## CuIn10MnP16S12 in P-4m2, Cu vacancy hopping, ion charge: 1, path: the easiest
ML-HSE06 on a learned potential's paths results
migration energy ΔEm: 1.5 eV

## MnNd2BaS5 in I4/mcm, Ba vacancy hopping, ion charge: 2, path: the easiest
ML-r²SCAN on a learned potential's paths results
migration energy ΔEm: 1.7 eV

## K2Pt(NO)Cl5·2H2O in P21/c, K migration by the vacancy mechanism, charge: 1, path: the easiest
ML-r²SCAN on a learned potential's paths results
migration energy ΔEm: 0.6 eV

## Mg4CdSe5 in I-4m2, Mg vacancy hopping, ion charge: 2, path: the easiest
ML-r²SCAN on a learned potential's paths results
migration energy ΔEm: 0.9 eV

## PbCl2 in Pnma, Cl vacancy hopping, ion charge: -1, path: the easiest
ML-r²SCAN+rVV10 on a learned potential's paths results
migration energy ΔEm: 0.3 eV

## NbGe2 in Fddd, Ge_i migration, path: the easiest
ML-r²SCAN on a learned potential's paths results
migration energy ΔEm: 0.1 eV

## Y2Se3 in Fddd, Se vacancy hopping, ion charge: -2, path: the easiest
ML-HSE06 on a learned potential's paths results
migration energy ΔEm: 1.7 eV

## Bi2Ca2Te5S2O10 in P-1, Bi vacancy hopping, ion charge: 3, path: the easiest
ML-r²SCAN on a learned potential's paths results
migration energy ΔEm: 1.5 eV